Estimates, from a fitted model

For each compound: ML-estimated formation enthalpy [eV per atom]; ML-estimated characteristic Debye temperature [K]; ML-estimated room-temperature thermal conductivity [W/mK]
ScPr$_{3}$Na$_{3}$F$_{15}$ | -3.99, 363, 2.20
Ba$_{9}$Si$_{3}$Ge$_{2}$ | -0.48, 163, 0.55
Al$_{28}$Sb$_{3}$ | -0.05, 366, 64
TbCd3H9 | -0.07, 276, 1.79
KBa$_{2}$IO$_{6}$ | -2.06, 323, 1.42
EuO$_{0.9}$Sb$_{0.1}$ | -3.00, 304, 1.81
Ga2GeTe | -0.27, 272, 6.0
Cs2Cd2SCl8 | -1.43, 148, 0.470
scandium(III) bromide | -1.99, 165, 1.70
YCo$_{2}$Al [Fm$\bar{3}$m, No. 225] | -0.39, 382, 17.7
ZrLi$_{2}$Se$_{3}$ | -1.51, 259, 1.42
TlYF$_{4}$ | -3.50, 253, 1.46
Ge$_{6}$Cl$_{2}$O$_{11}$ | -1.85, 385, 7.1
CdNa$_{2}$F$_{4}$ | -2.75, 343, 2.45
Ir$_{3}$Ce$_{5}$ | -0.72, 151, 1.48
Pd$_{2}$CsO$_{4}$ | -0.85, 236, 3.27
Cr$_{2}$ScP$_{5}$ | -0.68, 564, 5.8
Mg3C2 | -0.01, 690, 11.2
MgSr$_{2}$N$_{2}$ | -0.76, 353, 2.80
Bi$_{2}$Ca$_{3}$B$_{6}$N$_{6}$O$_{30}$ | -1.54, 365, 1.69
Cs₂NdAgCl₆ [Fm3̄m] | -2.18, 167, 0.429
AgCr$_{6}$Te$_{2}$ | -0.04, 240, 3.11
lithium chlorate | -0.78, 352, 1.71
Y$_{3}$Si$_{4}$ | -0.79, 450, 12.4